Estimates, from a fitted model

Each compound, then its ML-estimated bulk modulus [GPa]
Mn2Sb12F14O15: 37
HfB0.5Se1.5: 80
YbMnNbO5: 140
Ba0.98Sr0.02SiO3: 66
Y2BaAl2O7: 150
Ga2CuO4: 180
Ti2BTe: 120
Sr2Ni6GeC3: 110
MgCsTe2: 17
LaRh0.4Mn0.6O3: 150
Yb0.95Sc0.05: 18
NdFePO0.84F0.16: 110
K2Ce(AsO4)2: 46
Ni2.888Pt0.152Al0.88Nb0.08: 190
In2TeO5: 100
TbHo: 40